Estimated by a model fitted to DFT

compound	space group	case	functional	result
alpha-Al2O3	R-3c	Ga on Al's site next to interstitial Li	surrogate hybrid DFT (HSE06)	binding energy ((Ga_Al–Li_i)^{-} from Ga_Al^{2-} + Li_i^{+}, positive if bound) 1.77 eV
zinc-blende Si0.5Ge0.5	-	chromium interstitial complexed with a boron dopant on a silicon site, ordered alloy	ML-estimated hybrid DFT (HSE06)	binding energy ((B_Si–Cr_i)^{+} from B_Si^{-} + Cr_i^{2+}, positive if bound) 0.87 eV